Surrogate-model predictions

Q: What does ML-predicted r2SCAN give for Al interstitial [+1] in wurtzite ZnO?
A: The migration barrier is 1.14 eV.

Task: estimate the ML-predicted HSE06 result for Se_N–V_N pair, q = +2 in GaN (wurtzite).
Answer: migration energy 4.32 eV

Q: What does surrogate HSE06 give for migration of interstitial Hf in ZrO2 (P42/nmc) (tetragonal, charge +4)?
A: The migration enthalpy is 2.57 eV.

Q: What does ML-HSE06 give for Zr(i) with charge +2 in BeO (wurtzite)?
A: The migration barrier is 1.83 eV.

Q: What does surrogate r2SCAN give for migration of interstitial Zr in Si (Fd-3m) (diamond-cubic, charge +1)?
A: The activation energy for migration is 2.36 eV.

Q: What does ML-predicted r2SCAN give for Pt in interstitial configuration, q = +2 in SnO (P4/nmm) (tetragonal)?
A: The diffusion barrier is 1.03 eV.

Q: What does estimated r2SCAN give for W in interstitial configuration carrying total charge 0 in GaP (zinc-blende)?
A: The rate-limiting migration barrier is 1.17 eV.

Q: What does ML-estimated HSE06 hybrid DFT give for vanadium migration by the interstitial mechanism in LiTaO3 (R3c) (rhombohedral, charge +2)?
A: The migration barrier is 2.24 eV.

Q: What does ML-estimated HSE06 give for vanadium hopping between interstitial positions in InP (F-43m) (zinc-blende, q=+3)?
A: The migration barrier is 1.49 eV.

Task: estimate the ML-HSE06 result for rhenium hopping via vacancies in AlAs (F-43m) (zinc-blende, on Al's site, paired with a vacancy of Al, charge -4).
Answer: migration barrier 2.17 eV

Q: What does surrogate r2SCAN give for W_int in the +2 charge state in garnet Y3Al5O12?
A: The migration barrier is 1.36 eV.

Q: What does ML-HSE06 give for vacancy-mediated P_O (V_O partner) carrying total charge -1 in Al2O3 (θ-phase)?
A: The migration enthalpy is 4.46 eV.